Properties predicted by machine learning for real and hypothetical materials (not first-principles results):

| Crystal | Functional | Remark | Electron barrier [eV] |
|---|---|---|---|
| Ag(100)/ML h-BN contact | ML-r2SCAN+rVV10 with HSE06 band edges | this method failed a lab check | 2.5 |